Crystal & Method & Remark & Average nearest-neighbor bond length [angstrom] \\
\hline
amorphous Si85La15 oxynitride with 54% N & ML-r2SCAN+rVV10 & a learned potential made the glass & 1.91 \\
amorphous Si56Bi30B9P5 oxide & ML-r2SCAN+rVV10 & a learned potential made the glass & 1.84 \\
Al93C7 metallic glass (ρ = 2.404 g/cm³) & ML-r2SCAN+rVV10 & a learned potential made the glass & 2.35 \\
a-(HfO2)0.324(GeO2)0.314(TiO2)0.281(Y2O3)0.081 & ML-r2SCAN+rVV10 & a learned potential made the glass & 2.03 \\